* CsInTe3 (cesium indium telluride) in P21/c: ML-r2SCAN+rVV10 ρ_calc 4.97 g cm⁻³
* Ba35Eu5Mg7Pd intermetallic in P-4m2: ML-r2SCAN meta-GGA ρ_calc 3.79 g cm⁻³